Machine-learning estimates, not calculations

Crystal  Functional  Remark  Ideal work of separation [J/m^2]
P63/mmc Ti2GaC(0001) on Pm-3m YbHg(110)  ML-estimated r2SCAN+rVV10  -  2.84
tetragonal TiGa3(001) on cubic PdCu3(100)  ML-estimated r2SCAN+rVV10  -  3.91
orthorhombic YGe3(010) on orthorhombic Ba2In2O5(100)  ML-estimated r2SCAN+rVV10  this method failed a lab check: work of separation  3.09
tetragonal CuAlSe2(101) on antifluorite K2S(111)  ML-estimated r2SCAN+rVV10  -  0.37